Estimates, from a fitted model

Table. ML-estimated formation enthalpy [eV/atom].
SbF₅: -2.26
Li2ZnF4: -2.98
Pr₂GeTe₅ [Pbam]: -1.12
F₄Se: -1.68
SiFe₁₁: -0.08
AgH₂ClO: -0.82
Ti₂Sb: -0.58
RbO₈ [P6/mmm]: -0.26
Y₅Co₂: -0.16
Sb₀.₈₄Bi₀.₁₆SI: -0.33
K₂Sb: -0.54
TeCl₂: -0.51
Cs2YKCl6: -2.51
CuRh: 0.03
In₀.₉₄Al₀.₀₆Te₀.₉₉: -0.39
Fe₁.₃₄Sb₀.₆₆O₄: -1.63
Ca₃AsI₃: -1.73
Ta₅Os₃: -0.35
Sr₃Mo₂S₃O₁₈: -2.24
KEuF₃: -3.62
Zn₂TeO₅: -1.53
Y₁.₉₄Lu₀.₀₆Si₂O₇: -3.60
BiClSe: -0.67
CuI₂: -0.23
ScNiO₂: -2.58
Hf3Pd4: -0.79
Lu2TeO2: -3.15
Si₂Cl₅O: -1.70
CeLi₂: 0.01
MgAg₂SnO₄: -1.55
Ni₂C: 0.07
In₉Te₂: -0.14